ML-r2SCAN predicts that InCa<sub>2</sub>O<sub>3</sub>I (P4/nmm, tetragonal) has a ΔE<sub>f</sub> of -2.4 eV per atom. ML-r2SCAN+rVV10 predicts that SnNi<sub>2</sub>SeS<sub>2</sub> (P-1, triclinic) has a ΔE<sub>f</sub> of -0.4 eV per atom. ML-r2SCAN+rVV10 gives In<sub>2</sub>CaTe<sub>3</sub> (P-3m1, trigonal) a ΔE<sub>f</sub> of -0.8 eV per atom. ML-r2SCAN gives Tc<sub>3</sub>Cd<sub>3</sub>AgF<sub>20</sub> (P6<sub>3</sub>/m, hexagonal) a ΔE<sub>f</sub> of -2.3 eV per atom. ML-r2SCAN predicts that InNi3O4 (P-1) has a ΔE<sub>f</sub> of -1.2 eV per atom. ML-r2SCAN predicts that Eu<sub>2</sub>O<sub>2</sub>Br (C2/m, monoclinic) has a ΔE<sub>f</sub> of -3.0 eV per atom. ML-r2SCAN gives BaCuAl2 (R-3m) a ΔE<sub>f</sub> of -0.2 eV per atom. ML-r2SCAN gives CaN<sub>6</sub>Ge<sub>3</sub>Si (P-6m2, hexagonal) a ΔE<sub>f</sub> of -0.5 eV per atom.